Formula	Theory	Remark	Mass density (ρ) [g cm⁻³]
glassy Si20.6Zr8.4Y7.7O50.6N12.7	ML-r2SCAN+rVV10	a learned potential made the glass	3.9
melt-quenched amorphous Ni-Ti (32 at.% Ti, balance Ni)	ML-r²SCAN	a learned potential made the glass	7.5
glassy germanium boron oxide (Ge0.57B0.43O1.785)	ML-r2SCAN+rVV10	a learned potential made the glass	3.0
glassy hafnium lead tungsten oxide (Hf0.66Pb0.18W0.16O1.98)	ML-r2SCAN+rVV10	a learned potential made the glass	8.5